Approximate values from a learned model for materials that may not exist (not first-principles results).

In4CoLa (space group Cmcm) | ML-DFT-r2SCAN | modulus of rigidity 36 GPa
Ta19.3Ge10.8O69.9 glass | ML-r2SCAN+rVV10 (remark: a learned potential made the glass) | density 6.3 g/cm³
SnGeSi2 (space group P-3) | ML-r2SCAN, from the Fermi surface | ⟨ωp⟩ 1.8 eV
Mn (space group Im-3m), Hf at infinite dilution | ML-DFT-r2SCAN | solution enthalpy referenced to the pure solute element 0.1 eV
Mg2Ti (space group I41/amd), (101) slab | ML-DFT-r2SCAN | electron work function 3.7 eV
Y2MgGeO6 (space group R-3) | ML-DFT-r2SCAN | effective mass of electrons 1.3 m0
Ir3Mn (space group Pm-3m), (111) slab | ML-RPBE | RPBE ΔE_ads(*O) 0.3 eV
a-PrYO3/ML WS2 interface | ML-r2SCAN with hybrid band edges (remark: a learned potential made the glass; this method failed a lab check; 4f levels left out) | Ec(PrYO3) - Ec(WS2) 3.2 eV
CaRhLi4O6 (space group C2) | ML-DFT-r2SCAN | hole effective mass 4 m0
W4MoGaDyO15 (space group Pnma), at a temperature of 300 K | ML-r2SCAN+U | lattice thermal conductivity κl in the absence of isotopic disorder 4 W/mK
HfCa6S8 (space group Fm-3m) | ML-DFT-r2SCAN | estimated energy band gap 2.8 eV
Sr2MnAs2 (space group Cmc21) | ML-r2SCAN+rVV10 | bulk modulus K 46 GPa
Sr3BaSb2S16 (space group P1) | ML-DFT-r2SCAN | effective mass of electrons 1.8 m0
Se solute in Ru at 500 K | ML-DFT-r2SCAN | GB segregation free energy -1.3 eV
CaK2Cl4 (space group Pnma), (201) slab, from the bulk band edges | ML-r2SCAN+rVV10 | ionisation energy 7.1 eV
PtSr on amorphous HfO2 with 2 O/nm² between them | ML-DFT-r2SCAN (remark: a learned potential made the glass) | work of adhesion Wad for rigid separation 2.7 J m⁻²
GdIrTi (space group Imma), (001) surface | ML-DFT-r2SCAN | ΔE_NH3* (r2SCAN) -1.1 eV
La4Ir7Ge6 (space group Im-3m) | ML-DFT-r2SCAN | electron-phonon resistivity at 300 K 66 micro-ohm cm
BiV (space group Immm) | ML-r2SCAN+rVV10 | bulk modulus K 51 GPa
Sb2TeSe3 (space group P1), (100) slab | ML-r2SCAN+rVV10 | ionisation energy 5.2 eV
Ag2GdSi2 (space group I4/mmm) | ML-DFT-r2SCAN | enthalpy of formation -0.4 eV per atom
MgSi glass (atomic ratio Mg:Si = 61:39) | ML-DFT-r2SCAN (remark: a learned potential made the glass) | formation energy per atom (E_form) 0.0 eV per atom
V2Mn4P2S7O7 (space group Cm) | ML-DFT-HSE06 | enthalpy of formation -1.6 eV per atom
Ni3Ge2 (space group R-3m), (01-12) slab | ML-DFT-r2SCAN | specific surface energy 1.5 J m⁻²
Pt3Ba5 (space group I4/mcm), (100) slab | ML-DFT-r2SCAN | electron work function 2.4 eV
IrO (space group P42/mmc) | ML-DFT-HSE06 | estimated energy band gap 0.0 eV
Al0.625Ga0.375N/In0.125Al0.75Ga0.125N heterojunction, strained to Al0.1875Ga0.8125N (0001) | ML-HSE06 with spin–orbit coupling (remark: this method failed a lab check) | Ec(In0.125Al0.75Ga0.125N) - Ec(Al0.625Ga0.375N) -0.3 eV
LuPd2Si2 (space group I4/mmm), (001) surface | ML-DFT-r2SCAN | electron work function 3.2 eV
Al5CuO9 (space group P-3), (10-10) slab, from the bulk band edges | ML-DFT-HSE06 | ionisation energy 8.5 eV
Ga2RhLa (space group Cmmm) | ML-DFT-r2SCAN | enthalpy of formation -0.8 eV per atom
TiZn2O4 (space group Fd-3m) | ML-DFT-HSE06 | high-frequency relative permittivity 4.2
In0.1875Ga0.8125As0.3125Sb0.6875/In0.5Ga0.5As heterojunction, strained to GaP (001) | ML-HSE06 with spin–orbit coupling (remark: this method failed a lab check) | Ev(In0.1875Ga0.8125As0.3125Sb0.6875) - Ev(In0.5Ga0.5As) 0.8 eV